* P63/mmc Ti3Al(10-10) on Fm-3m TaN(100): ML-r2SCAN+rVV10 (remark: this method failed a lab check) work per unit area to separate the interface into two free surfaces 3.64 J/m²
* La2Si2O7(011) deposited on Ga2AsP(100) [zincblende (110)]: ML-r2SCAN+rVV10 (remark: this method failed a lab check) work per unit area to separate the interface into two free surfaces 0.80 J/m²
* La2BiO2(101) deposited on Al(111): ML-r2SCAN+rVV10 (remark: this method failed a lab check) work per unit area to separate the interface into two free surfaces 1.09 J/m²
* NdSe(100) deposited on ScGe2(010): ML-r2SCAN+rVV10 (remark: this method failed a lab check) work per unit area to separate the interface into two free surfaces 2.04 J/m²
* YSe(100) deposited on cubic C(100): ML-r2SCAN+rVV10 (remark: this method failed a lab check) work per unit area to separate the interface into two free surfaces 2.91 J/m²
* Fd-3m Pd13Te3(100) on P4/nmm BiOF(001): ML-r2SCAN+rVV10 (remark: this method failed a lab check) work per unit area to separate the interface into two free surfaces 0.69 J/m²
* F-43m SiC(110) on Ama2 Sr2GeSe4(100): ML-r2SCAN+rVV10 (remark: this method failed a lab check) work per unit area to separate the interface into two free surfaces 0.83 J/m²
* AlInN2(010) [wurtzite (10-10)] deposited on Cu2MgSiS4(010): ML-r2SCAN+rVV10 (remark: this method failed a lab check) work per unit area to separate the interface into two free surfaces 0.99 J/m²
* Ir2P(100) deposited on ZrH2(101): ML-r2SCAN+rVV10 (remark: this method failed a lab check) work per unit area to separate the interface into two free surfaces 4.59 J/m²
* P4/nmm LiOH(001) on Fm-3m Na2S(111), fit 2: ML-r2SCAN+rVV10 (remark: this method failed a lab check) work per unit area to separate the interface into two free surfaces 0.40 J/m²
* CdCl2(0001) deposited on LaNbO4(22-1): ML-r2SCAN+rVV10 (remark: this method failed a lab check) work per unit area to separate the interface into two free surfaces 0.36 J/m²
* Bi4O7(010) deposited on SiO2(001) [I-42d]: ML-r2SCAN+rVV10 (remark: this method failed a lab check) work per unit area to separate the interface into two free surfaces 1.51 J/m²
* Ti2AlN(0001) deposited on CsPbF3(100): ML-r2SCAN+rVV10 (remark: this method failed a lab check) work per unit area to separate the interface into two free surfaces 2.17 J/m²
* CoPt(101) deposited on AcH2(111): ML-r2SCAN+rVV10 (remark: this method failed a lab check) work per unit area to separate the interface into two free surfaces 2.56 J/m²
* Ba2NF(0001) deposited on tetragonal MoO2(101), lattice match 2: ML-r2SCAN+rVV10 (remark: this method failed a lab check) work per unit area to separate the interface into two free surfaces 1.43 J/m²
* CaWO4(001) deposited on SnO2(101), lattice match 2: ML-r2SCAN+rVV10 (remark: this method failed a lab check) work per unit area to separate the interface into two free surfaces 1.72 J/m²
* NaBiO3(0001) deposited on RbSmSe2(10-14): ML-r2SCAN+rVV10 (remark: this method failed a lab check) work per unit area to separate the interface into two free surfaces 0.65 J/m²
* TiAl(001) deposited on SrBi2Ta2O9(100): ML-r2SCAN+rVV10 (remark: this method failed a lab check) work per unit area to separate the interface into two free surfaces 5.02 J/m²
* F-43m GaP(110) on Cm ScAl3N4(010) [wurtzite (11-20)]: ML-r2SCAN+rVV10 (remark: this method failed a lab check) work per unit area to separate the interface into two free surfaces 1.19 J/m²
* Mo2B(001) deposited on WN(10-12): ML-r2SCAN+rVV10 (remark: this method failed a lab check) work per unit area to separate the interface into two free surfaces 5.79 J/m²
* NdCd(100) deposited on LaOBr(001): ML-r2SCAN+rVV10 (remark: this method failed a lab check) work per unit area to separate the interface into two free surfaces 0.58 J/m²
* InSb(110) deposited on Nd2O2Se(01-11): ML-r2SCAN+rVV10 (remark: this method failed a lab check) work per unit area to separate the interface into two free surfaces 0.37 J/m²
* NdRhO3(100) deposited on CaHI(001): ML-r2SCAN+rVV10 (remark: this method failed a lab check) work per unit area to separate the interface into two free surfaces 0.48 J/m²
* CoAl(110) deposited on ZrC(100): ML-r2SCAN+rVV10 (remark: this method failed a lab check) work per unit area to separate the interface into two free surfaces 2.70 J/m²
* SrMg(110) deposited on Pt2Si(100): ML-r2SCAN+rVV10 (remark: this method failed a lab check) work per unit area to separate the interface into two free surfaces 2.77 J/m²
* tetragonal GeO2(100) deposited on cubic GaN(100): ML-r2SCAN+rVV10 (remark: this method failed a lab check) work per unit area to separate the interface into two free surfaces 3.11 J/m²
* TaSi2(10-10) deposited on SiS2(100), lattice match 3: ML-r2SCAN+rVV10 (remark: this method failed a lab check) work per unit area to separate the interface into two free surfaces 0.82 J/m²
* NaH(100) deposited on LaFeO3(110): ML-r2SCAN+rVV10 (remark: this method failed a lab check) work per unit area to separate the interface into two free surfaces 0.72 J/m²
* Cmcm FeAl6(001) on P3121 Te(10-10): ML-r2SCAN+rVV10 (remark: this method failed a lab check) work per unit area to separate the interface into two free surfaces 1.65 J/m²
* RbHoO2(0001) deposited on NiSi2(110): ML-r2SCAN+rVV10 (remark: this method failed a lab check) work per unit area to separate the interface into two free surfaces 0.45 J/m²
* Ta3Al2C(110) deposited on SrTiO3(110): ML-r2SCAN+rVV10 (remark: this method failed a lab check) work per unit area to separate the interface into two free surfaces 2.07 J/m²
* I-42m Cu2HgSiTe4(001) on R-3m LiCoO2(10-14): ML-r2SCAN+rVV10 (remark: this method failed a lab check) work per unit area to separate the interface into two free surfaces 0.67 J/m²